| Formula | Space group | Theory | Magnetic moment [Bohr magnetons per atom] |
|---|---|---|---|
| CdGa<sub>4</sub>Sb<sub>4</sub>S | R3m, No. 160 | ML-DFT-HSE06 | 0.00 |